Rough figures, taken from calculations and perturbed at random

## wurtzite GaN (P63mc), Mn on Ga's site next to S on N's site
approximate HSE results
(2+/+) double donor level below the conduction band: 3.19 eV

## HfO2 (Pca21), F on O's site next to N on O's site
approximate HSE results
(2+/+) double donor level below the conduction band: 4.71 eV

## hexagonal La2O3 (P-3m1), Hf on La's site next to a vacancy of O
approximate HSE results
(3+/2+) triple donor level below the conduction band: 0.95 eV

## CuAu-type As₂GaIn, vacancy–silicon complex (Vac(In)–Si(Ga)), an ordered alloy
approximate HSE results
remark: Si_Ga–v_In(-1) can rearrange into a lower defect; Si_Ga–v_In can rearrange into a lower defect
(0/−) acceptor level below the conduction band: 0.56 eV

## β-Ga2O3 (C2/m), Cl on O's site next to S on O's site
approximate HSE results
(3+/+) transition level below the conduction band: 3.02 eV

## tetragonal HfO₄Si (I4₁/amd), silicon–fluorine complex (Si(Hf)–F(O))
approximate HSE results
(0/−) acceptor level below the conduction band: 2.99 eV

## monoclinic HfO₄Zr (Pc), oxygen–hydrogen complex (Oᵢ–Hᵢ), an ordered alloy
approximate HSE results
(2+/+) double donor level below the conduction band: 4.66 eV

## zinc-blende InP (F-43m), Be on In's site next to P on In's site
approximate HSE results
(0/−) acceptor level below the conduction band: 0.01 eV

## monoclinic O₂Zr, vacancy–fluorine complex (Vac(O)–F(O))
approximate HSE results
(0/−) acceptor level below the conduction band: 0.45 eV

## alpha-quartz SiO2 (P3221), Ge on Si's site next to Hf on Si's site
approximate HSE results
(0/−) acceptor level below the conduction band: 0.36 eV

## zinc-blende CdTe (F-43m), Ag on Cd's site
approximate HSE results
(0/−) acceptor level below the conduction band: 1.26 eV

## θ-Al2O3 (C2/m), N on O's site next to a vacancy of Al
approximate HSE results
remark: N_O–v_Al(-3) may not be converged; N_O–v_Al can rearrange into a lower defect
(2−/3−) triple acceptor level below the conduction band: 2.85 eV